Estimated by a model fitted to DFT

1. hexagonal lanthanum sesquioxide (P-3m1), diffusion of interstitial Si, charge state -2: ML-HSE migration barrier 1.15 eV
2. InGaZnO4 (P2/m), La on Ga's site next to a vacancy of Zn, an ordered alloy: estimated HSE (remark: shallow levels aren't counted) transition level below conduction band (+1/0) 1.78 eV
3. h-boron nitride (P6<sub>3</sub>/mmc), nearest-neighbor Ba<sub>B</sub>–Sn<sub>B</sub> pair: ML-estimated HSE binding energy (positive if they attract) (Ba_B(0) + Sn_B(+1) → Ba_B–Sn_B(+1)) 1.04 eV
4. zincblende gallium monoarsenide (F-43m), nearest-neighbor Nb<sub>Ga</sub>–O<sub>As</sub> pair: estimated HSE binding energy (positive if they attract) (Nb_Ga(0) + O_As(-1) → Nb_Ga–O_As(-1)) 0.89 eV
5. wurtzite gallium mononitride, nearest-neighbor Cr<sub>i</sub>–N<sub>i</sub> pair: ML-estimated HSE (remark: shallow levels aren't counted) transition level below conduction band (+2/+1) 1.9 eV
6. HfO2 (Pca21), Ca on Hf's site next to Zr on Hf's site: estimated HSE binding energy (positive if they attract) (between neutral defects) 0.07 eV
7. alpha-quartz silicon(IV) oxide, nearest-neighbor As<sub>Si</sub>–Cu<sub>i</sub> pair: estimated HSE binding energy (positive if they attract) (Fermi level at the valence band's top) -2.2 eV
8. rutile germanium(IV) oxide (P4<sub>2</sub>/mnm), nearest-neighbor Fe<sub>Ge</sub>–Fe<sub>i</sub> pair: ML-predicted HSE (remark: shallow levels aren't counted) transition level below conduction band (0/-1) 0 eV
9. θ-aluminum(III) oxide (C2/m), nearest-neighbor Sn<sub>Al</sub>–Li<sub>i</sub> pair: ML-estimated HSE (remark: shallow levels aren't counted) transition level above valence band (0/-2) 6.43 eV
10. wurtzite beryllium monoxide (P6<sub>3</sub>mc), diffusion of interstitial La, charge state +3: surrogate HSE migration barrier 2.32 eV
11. monoclinic ZrO2 (P21/c), Se on O's site next to Ti on Zr's site: ML-HSE binding energy (positive if they attract) (Se_O(0) + Ti_Zr(0) → Se_O–Ti_Zr(0)) 0.63 eV
12. HfZrO4 (Pc), Si migration by the interstitial mechanism, ordered ferroelectric, charge +2: surrogate HSE migration barrier 1.83 eV
13. diamond cubic elemental silicon, nearest-neighbor F<sub>Si</sub>–Na<sub>i</sub> pair: surrogate HSE (remark: shallow levels aren't counted) transition level above valence band (+2/+1) 0.31 eV
14. ordered zincblende InGaAs<sub>2</sub> (P-4m2), diffusion of interstitial Cd, charge state +2: surrogate HSE migration barrier 0.7 eV
15. bixbyite yttrium sesquioxide, interstitial F atom next to an interstitial vanadium atom: estimated HSE binding energy (positive if they attract) (F_i(-1) + vanadium_i(0) → F_i–vanadium_i(-1)) 0.23 eV
16. beta-gallium sesquioxide (C2/m), nearest-neighbor Ga<sub>O</sub>–Co<sub>i</sub> pair: estimated HSE binding energy (positive if they attract) (Fermi level at the conduction band's bottom) 1.14 eV
17. zincblende gallium(III) antimonide, nearest-neighbor Ag<sub>Ga</sub>–Y<sub>Ga</sub> pair: ML-predicted HSE (remark: shallow levels aren't counted) transition level above valence band (0/-1) 0.14 eV
18. 4H-carborundum (P6<sub>3</sub>mc), nearest-neighbor Si<sub>C</sub>–V<sub>C</sub> pair: estimated HSE binding energy (positive if they attract) (Si_C(0) + v_C(+1) → Si_C–v_C(+1)) 0.98 eV
19. wurtzite zinc monoxide, nearest-neighbor C<sub>i</sub>–Ni<sub>i</sub> pair: ML-predicted HSE (remark: shallow levels aren't counted) transition level above valence band (+2/+1) 1.24 eV
20. β-trisilicon tetranitride, nearest-neighbor Y<sub>Si</sub>–Zr<sub>Si</sub> pair: surrogate HSE binding energy (positive if they attract) (between neutral defects) 0.23 eV
21. sinoite (disilicon dinitride oxide), nearest-neighbor Ga<sub>Si</sub>–V<sub>O</sub> pair: estimated HSE binding energy (positive if they attract) (Ga_Si(-1) + v_O(0) → Ga_Si–v_O(-1)) 0.81 eV
22. anatase titanium(IV) oxide, nearest-neighbor Ga<sub>O</sub>–C<sub>i</sub> pair: surrogate HSE binding energy (positive if they attract) (Ga_O(+3) + C_i(+4) → Ga_O–C_i(+7)) -0.78 eV
23. zinc-blende CdTe (F-43m), Be on Cd's site next to Ga on Te's site: ML-estimated HSE binding energy (positive if they attract) (Fermi level at the conduction band's bottom) 0.1 eV
24. tetragonal strontium titanium trioxide (I4/mcm), nearest-neighbor As<sub>O</sub>–H<sub>i</sub> pair: ML-estimated HSE (remark: shallow levels aren't counted) transition level above valence band (+2/0) 1.98 eV
25. wurtzite aluminium nitride (P6<sub>3</sub>mc), nearest-neighbor Ga<sub>Al</sub>–Li<sub>i</sub> pair: ML-predicted HSE (remark: shallow levels aren't counted) transition level above valence band (+1/-1) 5.27 eV
26. 2H-MoS2 (P63/mmc), Ga on Mo's site next to Hf on Mo's site: ML-estimated HSE (remark: shallow levels aren't counted) transition level above valence band (-1/-2) 0.51 eV
27. rutile tin(IV) oxide (P4<sub>2</sub>/mnm), nearest-neighbor Be<sub>Sn</sub>–Zr<sub>Sn</sub> pair: surrogate HSE (remark: shallow levels aren't counted) transition level below conduction band (+1/0) 2.3 eV
28. bixbyite diindium trioxide, nearest-neighbor In<sub>O</sub>–La<sub>In</sub> pair: surrogate HSE binding energy (positive if they attract) (In_O(+1) + La_In(0) → In_O–La_In(+1)) 0.53 eV